ML estimates.

When the (013) surface plane of Zr3AsSe (space group Pnma, #62) is calculated with ML-r2SCAN meta-GGA, the E_ads(F) from r2SCAN is -3.0 eV. When YTi3VSb2C (space group P-3m1, #164) is calculated with ML-r2SCAN meta-GGA, the bulk modulus K is 112 GPa. We ran ML-r2SCAN+U on Cr2MnO6 (space group P4_2/mnm, #136) and found that its formation energy from the elements is -2.0 eV/atom. When amorphous (SiO2)0.81(TiO2)0.19 is calculated with ML-r2SCAN meta-GGA (remark: a learned potential made the glass), the energy of formation (E_form) is -2.9 eV/atom. We ran ML-r2SCAN meta-GGA on amorphous Ti59Al26B15 oxynitride with 64% N (remark: a learned potential made the glass) and found that its DC dielectric constant is 22. We ran ML-r2SCAN+rVV10 on the (110) surface plane of Ta2MoW (space group Cmmm, #65) and found that its work function is 4.3 eV. When the point defect N_Se in Sr3ZrSi2Se9 (space group P-43n, #218) is calculated with ML-r2SCAN+rVV10 with HSE06 band edges (remark: further charges may be stable), the charge-state transition level (0/−) referenced to the VBM is 0.4 eV. We ran ML-r2SCAN+rVV10 on amorphous Ge77P5Se18 (remark: a learned potential made the glass) and found that its mass density ρm is 5.0 g/cm^3. When Fm-3m LiBr(100) on P212121 GeF2(011) is calculated with ML-r2SCAN+rVV10 (remark: this method failed a lab check), the work of separation W_sep is 0.3 J m-2. When a film of bcc Li (110) on A-type Nd2O3 (0001) is calculated with ML-r2SCAN+rVV10 (remark: this method failed a lab check), the work of separation W_sep is 1.0 J m-2. When amorphous Sn60Zr28Al12 oxide is calculated with ML-r2SCAN+rVV10 (remark: a learned potential made the glass), the mass density ρm is 5.9 g/cm^3. When Ta2Co on Ga2AsSb(001) is calculated with ML-r2SCAN meta-GGA, the interfacial energy is 0.8 J m-2. We ran ML-r2SCAN meta-GGA on ZrAs2 (space group P4/nmm) and found that its unscreened plasma frequency is 5.2 eV. When a neutral Se vacancy in LiBa2BiSe (space group P63/mmc) (Se-rich) is calculated with ML-r2SCAN+rVV10, the formation enthalpy is 5.1 eV. We ran an ML model of a dielectric-dependent hybrid + SOC on β-Al1.5In0.5O3/β-Al0.75In0.25GaO3 grown on β-Ga2O3(−201) (remark: this method failed a lab check) and found that its barrier height for holes going from the first layer to the second layer is -0.1 eV. We ran ML-r2SCAN meta-GGA on AgRuO4 (space group I4_1/a, #88) and found that its unscreened plasma frequency is 1.3 eV.